# Output of a DFT surrogate for known or invented materials

formula	symmetry	theory	predicted VBM–CBM gap [eV]
orthorhombic Ba4 O10 Ti3	Cmce, No. 64	ML-hybrid DFT (HSE06)	4.27
tetragonal Pt2 Ru1 Ti1	P4/mmm, No. 123	ML-hybrid DFT (HSE06)	0.00
Mn4TeSe3	Amm2	ML-hybrid DFT (HSE06)	2.06
tetragonal Cl5 Pa1 Rb2 Se1	I4mm, No. 107	ML-hybrid DFT (HSE06)	3.33